{"compound": "SrAl2Si2", "space_group": "No. 164", "method": "ML-r2SCAN, quasi-harmonic to first order", "mean linear thermal expansion coefficient at 300 K from r2SCAN [10⁻⁶/K]": 10.2}
{"compound": "V5Cu6Sn3S17", "space_group": "No. 21", "method": "ML-r²SCAN", "mean linear CTE at 300 K [10⁻⁶/K]": 9.2}
{"compound": "YWSi4", "space_group": "No. 55", "method": "ML-r²SCAN", "mean linear CTE at 300 K [10⁻⁶/K]": 7.7}
{"compound": "K7ScZn2Ge2O11", "space_group": "No. 194", "method": "ML-r2SCAN, quasi-harmonic to first order", "mean linear thermal expansion coefficient at 300 K from r2SCAN [10⁻⁶/K]": 14.1}